Properties predicted by machine learning for possibly hypothetical materials (not simulated directly)

Gd3MgMnBiO10 in P1
functional: ML-r2SCAN+U
mean electron mass: 4 electron masses

P4H4IrRuC2O12 in P2_1/c, #14
functional: ML-r2SCAN
mean electron mass: 18 electron masses

V8Ga3CuSe17 in P21
functional: ML-r2SCAN
mean electron mass: 4 electron masses

Sn3Bi2Sb6TeO26 in Cmcm, #63
functional: ML-r2SCAN+rVV10
mean electron mass: 0.5 electron masses

Tl2Pa2S7 in C2/m, #12
functional: ML-r2SCAN
mean electron mass: 6 electron masses

PdSe4S2Br2 in Cc, #9
functional: ML-r2SCAN+rVV10
mean electron mass: 1.2 electron masses

Cs3K2RbH6 in I4/mmm, #139
functional: ML-r2SCAN+rVV10
mean electron mass: 0.5 electron masses

RbNaSiF6 in P312, #149
functional: ML-r2SCAN
mean electron mass: 0.6 electron masses

GeTaO4 in Pnna, #52
functional: ML-r2SCAN
mean electron mass: 2.1 electron masses

Cs8Sb2Se in Immm, #71
functional: ML-r2SCAN+rVV10
mean electron mass: 0.3 electron masses

Ba2InReO6 in P2_1/c, #14
functional: ML-r2SCAN
mean electron mass: 4 electron masses

KHgAuSe2 in Cmme, #67
functional: ML-r2SCAN+rVV10
mean electron mass: 0.4 electron masses

Ca4GeP4 in P-43n, #218
functional: ML-r2SCAN+rVV10
mean electron mass: 1.2 electron masses

K2Zr(PO4)2 in P-3, #147
functional: ML-r2SCAN
mean electron mass: 4 electron masses

ordered Na1.5Li0.5ScSbTe4 in P-1, #2
functional: ML-r2SCAN+rVV10
mean electron mass: 0.6 electron masses

ordered Rb0.5Cs0.5AgCl2 in I222, #23
functional: ML-r2SCAN+rVV10
mean electron mass: 0.5 electron masses

CdGe3Br8 in P2_1/c, #14
functional: ML-r2SCAN+rVV10
mean electron mass: 0.6 electron masses

AgMgF5 in P-1, #2
functional: ML-r2SCAN
mean electron mass: 5 electron masses

Cs2ThPu2S6 in C2/m, #12
functional: ML-r2SCAN+rVV10
mean electron mass: 13 electron masses

Na4TlMoPbCl12 in P2_12_12_1, #19
functional: ML-r2SCAN+U+rVV10
mean electron mass: 8 electron masses

Sr5RaBr12 in C2/m
functional: ML-r2SCAN+rVV10
mean electron mass: 0.4 electron masses

LaGaCl2 in C2/c, #15
functional: ML-r2SCAN+rVV10
mean electron mass: 0.9 electron masses

Sn14H12Cl2N2Pb in C2/c, #15
functional: ML-r2SCAN+rVV10
mean electron mass: 0.4 electron masses

K2HfMn4S2Br10 in P-1, #2
functional: ML-r2SCAN+rVV10
mean electron mass: 6 electron masses